Estimates, from a fitted model

# ML-estimated lattice parameter c [ångströms]
KCaFeF$_{6}$ (P321) | 8.63
YGa$_{3}$P$_{2}$H$_{6}$O$_{14}$ (R$\bar{3}$m) | 13.76
Ho$_{9.2}$RuAl$_{3.8}$ (P6$_{3}$/mmc) | 10.23
SrGdV$_{2}$O$_{5}$ (P4/nmm) | 10.74
NaLaZr$_{2}$O$_{6}$ (R$\bar{3}$c) | 14.11
Ba$_{3}$MgH$_{6}$Cl$_{2}$O$_{6}$ (P$\bar{3}$m1) | 6.33
Nb$_{2}$As$_{0.34}$S$_{0.66}$C (P6$_{3}$/mmc) | 13.36
La$_{2}$SbS$_{2}$ (I4/mmm) | 16.29
CeAuZn (P$\bar{6}$2m) | 3.837
Sm$_{8}$CoGa$_{3}$ (P6$_{3}$mc) | 7.78
Y$_{10}$RhCd$_{3}$ (P6$_{3}$/mmc) | 9.38
Si$_{5}$Ir$_{6}$B$_{2}$ (P$\bar{6}$2m) | 4.712
Lu0.91Gd0.09VO4 (I41/amd) | 6.38
Sm3MnInS7 (samarium manganese indium sulfide) (P63, no. 173) | 6.44
SrSi$_{4}$O$_{9}$ (P$\bar{6}$c2) | 9.36
Au4C3 (R3m) | 14.39
Sb$_{2}$MgS$_{4}$ (R$\bar{3}$m) | 14.53
Cr$_{2}$SnO$_{8}$ (P$\bar{3}$m1) | 6.65
KNiI3 (P63/mmc) | 8.55
Mn$_{7}$Rh (P4/mmm) | 4.600
GdTlCo (P$\bar{6}$2m) | 4.308
Ba$_{5}$SnP$_{5}$ (P$\bar{6}$m2) | 8.06
CuAl0.89Cr0.11O2 (R-3m) | 17.91
Al6Ni6Tb (P6/mmm) | 7.44
ZnGeTe$_{4}$Ag$_{2}$ (I$\bar{4}$2m) | 12.81
SrH$_{2}$N$_{2}$O$_{5}$ (P6$_{1}$) | 9.21
C2Pd0.95Ni0.05Sn2 (I4/mmm) | 10.43
Ba3Na2O9Ta2 (R32) | 13.79
Rh$_{0.82}$Ir$_{0.18}$S$_{1.8}$ (P$\bar{3}$m1) | 7.67
Sr$_{2}$La$_{2}$Ti$_{2}$Cu$_{2}$O$_{11}$ (P4/mmm) | 11.82
K2MnS2O6 (R-3m) | 14.58
LuMn$_{6}$Ga$_{0.39}$Ge$_{5.61}$ (P6/mmm) | 8.46